Estimates for ideal, clean interfaces

| Formula | Theory | Remark | Result |
|---|---|---|---|
| Fm-3m Ag(100) on a P-6m2 TaN(10-10) substrate | ML-predicted r2SCAN+rVV10 | - | work per unit area to separate the interface into two free surfaces 1.68 J m⁻² |
| Fm-3m NiSi2(110) on C2/c Ba2ZnO3(001) | ML-predicted r2SCAN+rVV10 | this method failed a lab check: work of separation | work per unit area to separate the interface into two free surfaces 1.18 J m⁻² |
| I4/mcm Fe2B(101) on R-3c Zr3O(11-23) | ML-predicted r2SCAN+rVV10 | - | work per unit area to separate the interface into two free surfaces 4.17 J m⁻² |
| Pmmn TaNi3(010) on a P63/mmc GaS(0001) substrate | ML-predicted r2SCAN+rVV10 | this method failed a lab check: work of separation | work per unit area to separate the interface into two free surfaces 1.67 J m⁻² |
| P-6m2 WN(10-10) on P4/mmm MnIr(101) | ML-predicted r2SCAN+rVV10 | - | work per unit area to separate the interface into two free surfaces 3.02 J m⁻² |
| LaAlO3(11−20)–Pb(111) interface | ML-predicted r2SCAN+rVV10 | this method failed a lab check: a work of adhesion's change between two substrates | reversible work per unit area to separate the interface into two free surfaces 0.48 J m⁻² |
| Al(111) on ZrC(001) (rock salt structure) | ML-predicted r2SCAN+rVV10 | this method has passed no lab check, and failed one on pairs that react | reversible work per unit area to separate the interface into two free surfaces 2.18 J m⁻² |
| R-3m Bi2Te3(0001) on a Pnma Sb2S3(100) substrate | ML-predicted r2SCAN+rVV10 | - | work per unit area to separate the interface into two free surfaces 0.2 J m⁻² |
| P63/mmc La(0001) on Pnma Nb2C(100) | ML-predicted r2SCAN+rVV10 | - | work per unit area to separate the interface into two free surfaces 3.13 J m⁻² |
| polar orthorhombic hafnia-structured ZrO2(100)–Al(111) interface | ML-predicted r2SCAN+rVV10 | this method failed a lab check: a work of adhesion's change between two substrates | reversible work per unit area to separate the interface into two free surfaces 1.26 J m⁻² |
| Cmmm BiTi8O7(010) on Fd-3m Ge(100) | ML-predicted r2SCAN+rVV10 | this method failed a lab check: work of separation | work per unit area to separate the interface into two free surfaces 1.7 J m⁻² |
| Pnma GaO2H(100) on a P21/c Ca3WO6(001) substrate | ML-predicted r2SCAN+rVV10 | - | work per unit area to separate the interface into two free surfaces 1.33 J m⁻² |
| P21/c MoO2(100) on a R-3 ZnGeO3(0001) substrate | ML-predicted r2SCAN+rVV10 | this method failed a lab check: work of separation | work per unit area to separate the interface into two free surfaces 0.77 J m⁻² |
| Pmmn Cu3Sn(100) on a Pm-3m HoTl(111) substrate | ML-predicted r2SCAN+rVV10 | - | work per unit area to separate the interface into two free surfaces 2.01 J m⁻² |
| P4/mbm V3B2(100) on a C2/m Ni3Sn4(001) substrate | ML-predicted r2SCAN+rVV10 | - | work per unit area to separate the interface into two free surfaces 3.83 J m⁻² |
| Fm-3m Ag(110) on P3121 GeO2(01-11) | ML-predicted r2SCAN+rVV10 | this method failed a lab check: work of separation | work per unit area to separate the interface into two free surfaces 1.89 J m⁻² |
| Pm-3m Cu3Au(111) on a P63/mmc Ru(10-11) substrate | ML-predicted r2SCAN+rVV10 | - | work per unit area to separate the interface into two free surfaces 3.77 J m⁻² |
| Pm-3m KMgH3(100) on a Fd-3m ZnGa2O4(110) substrate | ML-predicted r2SCAN+rVV10 | - | work per unit area to separate the interface into two free surfaces 0.86 J m⁻² |
| P63/mmc Tl(0001) on 4H SiC(0001)A | ML-predicted r2SCAN+rVV10 | this method failed a lab check: work of separation | work per unit area to separate the interface into two free surfaces 1.91 J m⁻² |
| P-3m1 Ta2C(0001) on I4/mmm La2O2Te(103) | ML-predicted r2SCAN+rVV10 | this method failed a lab check: work of separation | work per unit area to separate the interface into two free surfaces 1.74 J m⁻² |
| I4/m CsAgO(110) on a P-3m1 Hf2N2S(0001) substrate | ML-predicted r2SCAN+rVV10 | - | work per unit area to separate the interface into two free surfaces 0.44 J m⁻² |
| Fm-3m HfB12(100) on Fd-3m La2Sn2O7(100) | ML-predicted r2SCAN+rVV10 | this method failed a lab check: work of separation | work per unit area to separate the interface into two free surfaces 2.03 J m⁻² |
| I41/amd Sn(100) on a Fd-3m Si(100) substrate | ML-predicted r2SCAN+rVV10 | this method failed a lab check: work of separation | work per unit area to separate the interface into two free surfaces 1.55 J m⁻² |
| Pd(001) on N-ended TaN(10−12) (tungsten carbide structure) | ML-predicted r2SCAN+rVV10 | this method has passed no lab check, and failed one on pairs that react | reversible work per unit area to separate the interface into two free surfaces 2.45 J m⁻² |
| P63/mmc Ti2AlC(0001) on a R-3 La4Ti3O12(01-12) substrate | ML-predicted r2SCAN+rVV10 | this method failed a lab check: work of separation | work per unit area to separate the interface into two free surfaces 2.07 J m⁻² |
| Fddd RuGa2(001) on R-3 Te4O9(0001) | ML-predicted r2SCAN+rVV10 | - | work per unit area to separate the interface into two free surfaces 1.1 J m⁻² |
| Pnnm CrB4(101) on a P-4m2 Ga2AsP(100) [zincblende (110)] substrate | ML-predicted r2SCAN+rVV10 | this method failed a lab check: work of separation | work per unit area to separate the interface into two free surfaces 1.73 J m⁻² |
| Cmcm InBr(110) on a R-3c PrAlO3(11-20) substrate | ML-predicted r2SCAN+rVV10 | - | work per unit area to separate the interface into two free surfaces 0.64 J m⁻² |
| Im-3m Nb(100) on a C2/m Sc2Si2O7(010) substrate | ML-predicted r2SCAN+rVV10 | this method failed a lab check: work of separation | work per unit area to separate the interface into two free surfaces 1.73 J m⁻² |
| I4/mcm V5Si3(110) on an Im-3m Cr(110) substrate | ML-predicted r2SCAN+rVV10 | - | work per unit area to separate the interface into two free surfaces 4.26 J m⁻² |
| P63/mmc C(0001) on a Pm-3m LaPd3(111) substrate | ML-predicted r2SCAN+rVV10 | - | work per unit area to separate the interface into two free surfaces 0.77 J m⁻² |
| Pnma Pd3B(010) on a Pm-3m LaMg(111) substrate | ML-predicted r2SCAN+rVV10 | - | work per unit area to separate the interface into two free surfaces 3.61 J m⁻² |